# Output of a DFT surrogate for possibly hypothetical materials

Q: What does ML-r2SCAN with HSE06 band edges give for the ZnO (0001)/Nb₂Se₃ interface (remark: this method failed a lab check)?
A: The electron Schottky barrier is -0.78 eV.

Task: estimate the ML-r2SCAN with HSE06 band edges result for the BeTe (110)/ScPt interface (remark: this method failed a lab check).
Answer: electron Schottky barrier 1.56 eV

Q: What does ML-r2SCAN with HSE06 band edges give for the ZnO (101̄0)/NiSb interface (remark: this method failed a lab check)?
A: The electron Schottky barrier is 0.13 eV.

Q: What does ML-r2SCAN with HSE06 band edges give for the CdTe (110)/Pd₃B interface (remark: this method failed a lab check)?
A: The electron Schottky barrier is 0.25 eV.

Q: What does ML-r2SCAN with HSE06 band edges give for the Ga₂AsP (001)/Ta₃Sb interface (remark: this method failed a lab check)?
A: The electron Schottky barrier is 1.06 eV.

Q: What does ML-r2SCAN with HSE06 band edges give for the CdSe (0001̄)/YRh interface (remark: this method failed a lab check)?
A: The electron Schottky barrier is -0.15 eV.

Q: What does ML-r2SCAN with HSE06 band edges give for the AlGaAs₂ (001)/HfRh₃ interface (remark: this method failed a lab check)?
A: The electron Schottky barrier is 0.87 eV.

Q: What does ML-r2SCAN with HSE06 band edges give for the 4H-SiC (0001̄)/Ta₃B₄ interface (remark: this method failed a lab check)?
A: The electron Schottky barrier is 0.88 eV.

Task: estimate the ML-r2SCAN with HSE06 band edges result for Pt on H-terminated diamond(110) (remark: this method failed a lab check).
Answer: electron Schottky barrier 4.91 eV

Q: What does ML-r2SCAN with HSE06 band edges give for the AlN (0001)/Pt₃Zn interface (remark: this method failed a lab check)?
A: The electron Schottky barrier is 3.31 eV.

Task: estimate the ML-r2SCAN with HSE06 band edges result for the AlGaN₂ (0001̄)/PdH interface (remark: this method failed a lab check).
Answer: electron Schottky barrier 1.72 eV

Task: estimate the ML-r2SCAN with HSE06 band edges result for the AlAs (001)/PdGa interface (remark: this method failed a lab check).
Answer: electron Schottky barrier 0.99 eV

Task: estimate the ML-r2SCAN with HSE06 band edges result for the ZnO (101̄0)/HfNi₂Si₂ interface (remark: this method failed a lab check).
Answer: electron Schottky barrier -0.31 eV

Task: estimate the ML-r2SCAN with HSE06 band edges result for the InAs (100)/HfNi₂Si₂ interface (remark: this method failed a lab check).
Answer: electron Schottky barrier -0.33 eV

Task: estimate the ML-r2SCAN with HSE06 band edges result for the Ga₂AsSb (110)/YPb₃ interface (remark: this method failed a lab check).
Answer: electron Schottky barrier 0.09 eV

Task: estimate the ML-r2SCAN with HSE06 band edges result for the 3C-SiC (100)/RhTe interface (remark: this method failed a lab check).
Answer: electron Schottky barrier 0.56 eV

Task: estimate the ML-r2SCAN with HSE06 band edges result for the H-terminated diamond (110)/TiS interface (remark: this method failed a lab check).
Answer: electron Schottky barrier 4.91 eV

Q: What does ML-r2SCAN with HSE06 band edges give for the GaN (0001̄)/Ti₃Pt₅ interface (remark: this method failed a lab check)?
A: The electron Schottky barrier is 1.12 eV.

Q: What does ML-r2SCAN with HSE06 band edges give for the c-BN (110)/ScNi₂Ga interface (remark: this method failed a lab check)?
A: The electron Schottky barrier is 2.75 eV.

Task: estimate the ML-r2SCAN with HSE06 band edges result for the AlGaAs₂ (001)/CuAl₂ interface (remark: this method failed a lab check).
Answer: electron Schottky barrier 0.89 eV

Task: estimate the ML-r2SCAN with HSE06 band edges result for the Cd₂SeTe (110)/BePd interface (remark: this method failed a lab check).
Answer: electron Schottky barrier -0.15 eV

Task: estimate the ML-r2SCAN with HSE06 band edges result for Pb on AlGaN2(000-1) (remark: this method failed a lab check).
Answer: electron Schottky barrier 2.77 eV

Q: What does ML-r2SCAN with HSE06 band edges give for TiCu2Al on GaSb(110) (remark: this method failed a lab check)?
A: The electron Schottky barrier is 0.19 eV.

Q: What does ML-r2SCAN with HSE06 band edges give for TiPt3 on β-Ga2O3(001) (remark: this method failed a lab check)?
A: The electron Schottky barrier is 0.38 eV.

Q: What does ML-r2SCAN with HSE06 band edges give for the SiGe (110)/Fe₅Si₃ interface (remark: this method failed a lab check)?
A: The electron Schottky barrier is 0.63 eV.

Task: estimate the ML-r2SCAN with HSE06 band edges result for the CdTe (001)/PdZn interface (remark: this method failed a lab check).
Answer: electron Schottky barrier 0.32 eV

Task: estimate the ML-r2SCAN with HSE06 band edges result for the diamond (111)/CoSi₂ interface (remark: this method failed a lab check).
Answer: electron Schottky barrier 4.51 eV

Task: estimate the ML-r2SCAN with HSE06 band edges result for the diamond (111)/HfH₂ interface (remark: this method failed a lab check).
Answer: electron Schottky barrier 4.37 eV

Task: estimate the ML-r2SCAN with HSE06 band edges result for the ZnS (110)/VPt interface (remark: this method failed a lab check).
Answer: electron Schottky barrier 1.36 eV

Task: estimate the ML-r2SCAN with HSE06 band edges result for Ru on SiGe(001) (remark: this method failed a lab check).
Answer: electron Schottky barrier 0.71 eV

Q: What does ML-r2SCAN with HSE06 band edges give for the AlAs (001)/YB₁₂ interface (remark: this method failed a lab check)?
A: The electron Schottky barrier is 0.68 eV.

Task: estimate the ML-r2SCAN with HSE06 band edges result for the diamond (111)/NbRh₃ interface (remark: this method failed a lab check).
Answer: electron Schottky barrier 4.24 eV